Q: What does ML-DFT-r2SCAN give for Cd9Zn11Se16S4 in I-4, tetragonal?
A: The electronic dielectric permittivity εel (r2SCAN meta-GGA) is 6.3.